Machine-learning estimates, not calculations

## quartz (silica) in P3221, No. 154, O–C defect pair (O_i–C_O)
estimated HSE06 hybrid DFT results
remark: shallow levels aren't counted
(+1/0) donor level above the valence band: 2.73 eV

## wurtzite GaN in P63mc, interstitial F next to interstitial N
surrogate HSE06 hybrid DFT results
remark: shallow levels aren't counted
(+1/0) donor level above the valence band: 1.12 eV

## 4H-silicon carbide in P63mc, No. 186, vacancy–Pd defect pair (V_Si–Pd_C)
estimated HSE06 hybrid DFT results
remark: shallow levels aren't counted
(+3/+2) triple donor level above the valence band: 0 eV

## bixbyite indium oxide in Ia-3, No. 206, P–P defect pair (P_O–P_In)
estimated HSE06 hybrid DFT results
remark: shallow levels aren't counted
(+5/+3) transition level above the valence band: 1.3 eV

## cubic boron nitride, Sn–Ge defect pair (Sn_B–Ge_B)
estimated HSE06 hybrid DFT results
remark: shallow levels aren't counted
(0/−1) acceptor level above the valence band: 5.54 eV

## zinc blende indium phosphide, Si–B defect pair (Si_P–B_In)
ML-estimated HSE06 hybrid DFT results
remark: shallow levels aren't counted
(+2/−1) transition level above the valence band: 0.05 eV

## silicon-I, Na–Pd defect pair (Na_i–Pd_Si)
ML-estimated HSE06 hybrid DFT results
remark: shallow levels aren't counted
(+1/0) donor level above the valence band: 0.52 eV

## zinc blende ZnSe, Nb–In defect pair (Nb_Zn–In_Zn)
surrogate HSE06 hybrid DFT results
remark: shallow levels aren't counted
(+2/+1) double donor level above the valence band: 1.58 eV

## HfO2 in Pca21, C on O's site next to In on Hf's site
ML-estimated HSE06 hybrid DFT results
remark: shallow levels aren't counted
(+1/0) donor level above the valence band: 3.24 eV

## monoclinic IGZO (InGaZnO4) in P2/m, No. 10, vanadium at an interstitial site adjacent to a substitutional Si impurity at the Ga site, ordered alloy
ML-predicted HSE06 hybrid DFT results
remark: shallow levels aren't counted
(+3/+2) triple donor level above the valence band: 2.09 eV

## hexagonal lanthanum oxide in P-3m1, No. 164, Ta–Ge defect pair (Ta_La–Ge_La)
ML-HSE06 hybrid DFT results
remark: shallow levels aren't counted
(+1/−1) transition level above the valence band: 4.25 eV

## cuprite cuprous oxide, F–C defect pair (F_i–C_O)
estimated HSE06 hybrid DFT results
remark: shallow levels aren't counted
(−1/−2) double acceptor level above the valence band: 1.95 eV

## anatase titanium dioxide in I41/amd, No. 141, Li–Te defect pair (Li_i–Te_O)
estimated HSE06 hybrid DFT results
remark: shallow levels aren't counted
(+5/+3) transition level above the valence band: 1.58 eV

## HfSiO4 in I41/amd, Ge on Hf's site next to Na on Hf's site
ML-HSE06 hybrid DFT results
remark: shallow levels aren't counted
(+1/0) donor level above the valence band: 0.46 eV

## w-aluminum nitride, vanadium at an interstitial site adjacent to a substitutional Si impurity at the Al site
ML-HSE06 hybrid DFT results
remark: shallow levels aren't counted
(+3/+2) triple donor level above the valence band: 2.1 eV

## zinc blende Si0.5Ge0.5, vacancy–N defect pair (V_Si–N_Si), ordered alloy
ML-estimated HSE06 hybrid DFT results
remark: shallow levels aren't counted
(+1/0) donor level above the valence band: 0.08 eV

## Si2N2O in Cmc21, Na on Si's site next to P on N's site
ML-HSE06 hybrid DFT results
remark: shallow levels aren't counted
(+1/−1) transition level above the valence band: 2.07 eV

## α-alumina in R-3c, No. 167, F–Li defect pair (F_i–Li_Al)
surrogate HSE06 hybrid DFT results
remark: shallow levels aren't counted
(+1/0) donor level above the valence band: 0.72 eV

## β-silicon nitride, Be–Si defect pair (Be_i–Si_N)
ML-predicted HSE06 hybrid DFT results
remark: shallow levels aren't counted
(+1/−1) transition level above the valence band: 4.28 eV

## beta-gallium oxide, Si–Mo defect pair (Si_Ga–Mo_Ga)
ML-predicted HSE06 hybrid DFT results
remark: shallow levels aren't counted
(+4/+3) transition level above the valence band: 1.1 eV

## cubic calcium fluoride (CaF2) in Fm-3m, No. 225, Te–F defect pair (Te_F–F_Ca)
ML-estimated HSE06 hybrid DFT results
remark: shallow levels aren't counted
(+2/+1) double donor level above the valence band: 3.11 eV

## 2H-tungsten disulfide, Mg–As defect pair (Mg_W–As_S)
surrogate HSE06 hybrid DFT results
remark: shallow levels aren't counted
(−1/−2) double acceptor level above the valence band: 1.03 eV

## cubic Y2O3 in Ia-3, Cu on Y's site next to N on O's site
ML-HSE06 hybrid DFT results
remark: shallow levels aren't counted
(+2/+1) double donor level above the valence band: 1.99 eV

## 2H-molybdenum disulfide in P63/mmc, No. 194, La–Ga defect pair (La_Mo–Ga_Mo)
ML-estimated HSE06 hybrid DFT results
remark: shallow levels aren't counted
(−2/−3) triple acceptor level above the valence band: 1.22 eV